Surrogate-model predictions

compound  theory  separation work [J m-2]
tetragonal AgGaSe$_2$(103) on top of tetragonal LaOF(100)  estimated r2SCAN+rVV10  0.6